Within an ML model of a dielectric-dependent hybrid + spin-orbit coupling, BiIn0.75Lu0.25O3/KNbO3 on SrTiO3(001) (remark: this method failed a lab check) is found to have a CBO (second layer − the first layer) of -1.66 eV.

the SrHfO₃/Pb₀.₅Ba₀.₅HfO₃ interface on a (001) LaScO₃ substrate was studied in an ML model of a dielectric-dependent hybrid + spin-orbit coupling (remark: this method failed a lab check), where its CBO (second layer − the first layer) equals -1.33 eV.

the β-Al₀.₇₅In₀.₅Ga₀.₇₅O₃/β-Ga₁.₇₅In₀.₂₅O₃ interface on a (001) β-Al₀.₇₅In₀.₂₅GaO₃ substrate was studied in an ML model of a dielectric-dependent hybrid + spin-orbit coupling (remark: this method failed a lab check), where its CBO (second layer − the first layer) equals -0.20 eV.

Within an ML model of a dielectric-dependent hybrid + spin-orbit coupling, the Bi₀.₅La₀.₅AlO₃/LaScO₃ interface on a (001) PbSnO₃ substrate (remark: this method failed a lab check) is found to have a CBO (second layer − the first layer) of 1.81 eV.

Within an ML model of a dielectric-dependent hybrid + spin-orbit coupling, β-Al0.25In0.5Ga1.25O3/β-AlGaO3 on β-Sc2O3(−201) (remark: this method failed a lab check) is found to have a CBO (second layer − the first layer) of 0.98 eV.

the β-Ga₁.₅Al₀.₅O₃/β-Ga₀.₇₅Al₁.₂₅O₃ interface on a (2̄01) β-Al₀.₇₅In₀.₅Ga₀.₇₅O₃ substrate was studied in an ML model of a dielectric-dependent hybrid + spin-orbit coupling (remark: this method failed a lab check), where its CBO (second layer − the first layer) equals 0.66 eV.

the NaNbO₃/YInO₃ interface on a (001) NdGaO₃ substrate was studied in an ML model of a dielectric-dependent hybrid + spin-orbit coupling (remark: this method failed a lab check), where its CBO (second layer − the first layer) equals 1.86 eV.

Within an ML model of a dielectric-dependent hybrid + spin-orbit coupling, the SrHfO₃/Pb₀.₅Sr₀.₅HfO₃ interface on a (001) BaSn₀.₅Ti₀.₅O₃ substrate (remark: this method failed a lab check) is found to have a CBO (second layer − the first layer) of -0.93 eV.

Within an ML model of a dielectric-dependent hybrid + spin-orbit coupling, β-Al1.5In0.5O3/β-Al0.5Ga1.5O3 on β-AlGaO3(010) (remark: this method failed a lab check) is found to have a CBO (second layer − the first layer) of -0.23 eV.

KTaO3/AgTaO3 on BiScO3(001) was studied in an ML model of a dielectric-dependent hybrid + spin-orbit coupling (remark: this method failed a lab check), where its CBO (second layer − the first layer) equals 0.12 eV.

PbHfO3/SrZr0.75Hf0.25O3 on Sr0.5Pb0.5HfO3(001) was studied in an ML model of a dielectric-dependent hybrid + spin-orbit coupling (remark: this method failed a lab check), where its CBO (second layer − the first layer) equals 1.30 eV.

Within an ML model of a dielectric-dependent hybrid + spin-orbit coupling, the BaGe₀.₅Ti₀.₅O₃/Sr₀.₅Ba₀.₅TiO₃ interface on a (001) KTa₀.₇₅Nb₀.₂₅O₃ substrate (remark: this method failed a lab check) is found to have a CBO (second layer − the first layer) of -0.86 eV.

the LaIn₀.₅Al₀.₅O₃/LaIn₀.₅Ga₀.₅O₃ interface on a (001) SrTiO₃ substrate was studied in an ML model of a dielectric-dependent hybrid + spin-orbit coupling (remark: this method failed a lab check), where its CBO (second layer − the first layer) equals -0.93 eV.

Within an ML model of a dielectric-dependent hybrid + spin-orbit coupling, the KTaO₃/LaSc₀.₅Al₀.₅O₃ interface on a (001) SrZrO₃ substrate (remark: this method failed a lab check) is found to have a CBO (second layer − the first layer) of 2.45 eV.

the YScO₃/NaSb₀.₂₅Nb₀.₇₅O₃ interface on a (001) Sr₀.₅Pb₀.₅TiO₃ substrate was studied in an ML model of a dielectric-dependent hybrid + spin-orbit coupling (remark: this method failed a lab check), where its CBO (second layer − the first layer) equals -3.35 eV.

Within an ML model of a dielectric-dependent hybrid + spin-orbit coupling, the La₀.₅Bi₀.₅Sc₀.₅Y₀.₅O₃/SrHfO₃ interface on a (001) NdScO₃ substrate (remark: this method failed a lab check) is found to have a CBO (second layer − the first layer) of 1.20 eV.

the BiScO₃/SrHf₀.₂₅Zr₀.₇₅O₃ interface on a (001) KTaO₃ substrate was studied in an ML model of a dielectric-dependent hybrid + spin-orbit coupling (remark: this method failed a lab check), where its CBO (second layer − the first layer) equals 1.17 eV.

the SrSn₀.₂₅Hf₀.₇₅O₃/LaY₀.₂₅Sc₀.₇₅O₃ interface on a (001) Ca₀.₅Pb₀.₅Sn₀.₅Ti₀.₅O₃ substrate was studied in an ML model of a dielectric-dependent hybrid + spin-orbit coupling (remark: this method failed a lab check), where its CBO (second layer − the first layer) equals 0.28 eV.

Within an ML model of a dielectric-dependent hybrid + spin-orbit coupling, BaTiO3/KNb0.5Sb0.5O3 on K0.5Ag0.5NbO3(001) (remark: this method failed a lab check) is found to have a CBO (second layer − the first layer) of 0.81 eV.

Within an ML model of a dielectric-dependent hybrid + spin-orbit coupling, the AgNbO₃/PbTiO₃ interface on a (001) GdScO₃ substrate (remark: this method failed a lab check) is found to have a CBO (second layer − the first layer) of 0.45 eV.

Within an ML model of a dielectric-dependent hybrid + spin-orbit coupling, β-Al1.5Ga0.5O3/β-Al0.5In0.25Ga1.25O3 on β-Ga2O3(010) (remark: this method failed a lab check) is found to have a CBO (second layer − the first layer) of -1.23 eV.

the LaLuO₃/BaTi₀.₇₅Hf₀.₂₅O₃ interface on a (001) SrZr₀.₇₅Sn₀.₂₅O₃ substrate was studied in an ML model of a dielectric-dependent hybrid + spin-orbit coupling (remark: this method failed a lab check), where its CBO (second layer − the first layer) equals -3.51 eV.

β-Al0.75Ga1.25O3/β-Al1.25In0.25Ga0.5O3 on β-In0.25Ga1.75O3(001) was studied in an ML model of a dielectric-dependent hybrid + spin-orbit coupling (remark: this method failed a lab check), where its CBO (second layer − the first layer) equals 0.06 eV.

Within an ML model of a dielectric-dependent hybrid + spin-orbit coupling, the Ag₀.₅K₀.₅TaO₃/LaAlO₃ interface on a (001) SrTiO₃ substrate (remark: this method failed a lab check) is found to have a CBO (second layer − the first layer) of 1.66 eV.